Surrogate-model predictions (not calculations).

With ML-DFT (r2SCAN), we obtain for Ta4NiAl (space group P3m1) a vibrational free energy F_vib at T = 100 K of 28 meV per atom.

Calculations on non-crystalline Hf0.65Y0.29Ti0.06O1.86 with ML-r2SCAN with HSE06's shift (remark: a learned potential made the glass; this method failed a lab check) yield a n(633 nm) of 2.07.

With ML-r2SCAN+rVV10, we obtain for auric selenide (space group P-3m1, no. 164) a spin-orbit-corrected cohesive energy E_coh of 3.1 eV per atom.

Calculations on C26H39Cl2N2O4Sc (space group C2, no. 5) with ML-r2SCAN + spin-orbit coupling yield a magnitude of the valence-band spin splitting of 0.0 meV.

Calculations on AlPrBaO4 (space group P2_12_12_1, no. 19) with ML-DFT (r2SCAN) yield an effective longitudinal optical phonon frequency of 55 meV.

Calculations on Al3Zn3CuPd2 (space group P-62m, no. 189) with ML-DFT (r2SCAN) yield an intensity reflection coefficient at 650 nm of 66 %.

With ML-DFT (r2SCAN), we obtain for Sn3Ga5CrMg15La18 (space group Cm, no. 8) an imaginary dielectric function ε2 (interband only) at 2 eV of 20.

Calculations on PdScAs (space group Pnma, no. 62) with ML-DFT (r2SCAN) yield an electronic DOS g(EF) of 0.032 per eV per atom.